Machine-learning estimates, not calculations

film of Y (0001) on Ta2O5 (110) | surrogate r²SCAN+rVV10 (remark: this method failed a lab check: a work of adhesion's change between two substrates) | work of separation: 2.6 J/m²
orthorhombic HfSi (210)/cubic ThN (100) junction | surrogate r²SCAN+rVV10 | work of separation: 2.1 J/m²
P-3m1 SrMg2Sb2(0001) on Cmm2 V2MoO8(010) | surrogate r²SCAN+rVV10 | work of separation: 1.4 J/m²
Pm-3m PrCd(110) on Fm-3m SrCl2(110) | surrogate r²SCAN+rVV10 (remark: this method failed a lab check: work of separation) | work of separation: 0.6 J/m²